Estimates, from a fitted model

Columns: ML-estimated band gap [eV]; ML-estimated Debye temperature θ_D [K]; ML-estimated formation enthalpy [eV/atom]
MgTe0.92S0.08 3.39, 204, -1.11
magnesium germanium diarsenide (MgGeAs2) 1.49, 296, -0.34
CuIn0.4Mg0.6Se2 1.46, 232, -0.71
As0.92Al0.08 1.01, 257, -0.11
Cu0.5Al0.9Se2.5 1.41, 221, -0.68
antimony monophosphide (SbP) 0.82, 253, -0.04
Al2 Br1 O9 V3 1.81, 445, -2.70
lead manganite (PbMnO3) 1.64, 327, -1.62
strontium selenogallate (SrGa2Se4) 2.93, 223, -1.23
GaCoCu3P4 0.94, 355, -0.31
Al0.3In0.7N 2.01, 478, -0.53
Ba3YRhO6 (R-3c) 2.36, 349, -2.81
KI0.7Ga0.3 2.69, 143, -1.17
cubic Pb0.74Sn0.26S (Fm-3m) 0.37, 202, -0.49
Si5AgNO12 3.47, 404, -2.41
Al1 Ba3 I1 Se4 3.25, 185, -1.98
Fe0.9Cd0.1S 0.95, 288, -0.56
LiAl0.85Co0.15O2 4.23, 745, -2.86
Cd2AgGaSe4 (I-42m) 1.43, 189, -0.60
hexagonal InSb0.02N0.98 (P6_3mc) 0.76, 379, -0.07
Li0.1Na0.9BiSe2 0.61, 199, -0.71
Ho2VO5 1.47, 410, -3.47
K2 Pt3 Se4 1.55, 124, -0.70
Ba2 Pt1 S3 1.42, 220, -1.72